Estimates only: a machine-learned model predicted what each named method would give, and no value below is a calculation or measurement. Some random noise has been added.

For Cr on Zn's site next to interstitial N in InGaZnO4 (P2/m, an ordered alloy), the E_bind (neutral pair from neutral constituents, energy released on pairing) expected from estimated HSE is about 3.4 eV.
If you need the Eb (energy cost of separating the pair) for neutral defects for the Pt_Ge–B_Ge complex in α-quartz GeO₂ (No. 152), estimated HSE gives 2.49 eV.
Within estimated HSE, the binding energy (positive if they attract) (between neutral defects) for Br on O's site next to interstitial N in rutile SnO2 (P42/mnm) comes to about 1.5 eV.
The estimated HSE result for the binding energy of the complex for neutral defects (isolated defects minus complex) of Y on the Ga site neighboring Sb on the O site in monoclinic InGaZnO₄ (P2/m, no. 10, ordered alloy structure) is -0.43 eV.
Based on estimated HSE, the binding energy (neutral defects, positive = bound) for a complex of Te-site C and interstitial Ag (C_Te–Ag_i) in cadmium(II) telluride (CdTe) is estimated at 1.6 eV.
The estimated HSE data give the binding energy (positive if they attract) (between neutral defects) for the complex formed by an oxygen-on-carbon substitution and a hydrogen-on-carbon substitution in 3C-SiC as 2.75 eV.
The estimated HSE number for the association energy (energy released on pairing) for neutral pair from neutral constituents of Te on O's site next to interstitial Ta in tetragonal SrTiO3 (I4/mcm) is 1.2 eV.
The estimated HSE pairing energy (isolated defects minus complex) for neutral pair from neutral constituents for a pair made of a hydrogen-on-arsenic substitution and a palladium interstitial (H_As–Pd_i) in CuAu-I ordered In0.5Ga0.5As (P-4m2, an ordered alloy) is about 2.0 eV.
Property: association energy (neutral defects, energy cost of separating the pair); system: a vacancy of O next to Nb on Hf's site in HfO2 (Pca21); estimated HSE value: 0.1 eV.
The binding energy of the complex for neutral defects (positive if bound) that estimated HSE assigns to a H_N-Ti_i pair in Ga1 N1 is 2.5 eV.
The estimated HSE value of the pair binding strength (energy by which the neutral pair lies below its separate neutral constituents) for an added chlorine atom on top of the layer with the chromium adatom as its nearest neighbour in single-layer MoSe₂ is 2.81 eV.
The short answer is that the estimated HSE binding energy (positive if they attract) (between neutral defects) for the (Va_O–Ag_i) defect complex in A-La2O3 is 2.7 eV.
Density functional theory with estimated HSE puts the association energy (energy released on pairing) for neutral pair from neutral constituents for Zn replacing B neighboring As replacing B in zinc-blende boron nitride at 4.3 eV.
When the Sb<sub>Ga</sub>–N<sub>O</sub> complex in monoclinic Ga<sub>2</sub>O<sub>3</sub> is treated with estimated HSE, the pairing energy (neutral pair from neutral constituents, isolated defects minus complex) is about 3.80 eV.
For the binding energy (positive if they attract) (between neutral defects) of tantalum replacing zinc adjacent to a vacant indium site (TaZn–VIn) in indium gallium zinc oxide (InGaZnO₄) (P2/m, chemically ordered alloy), estimated HSE yields 5.36 eV.
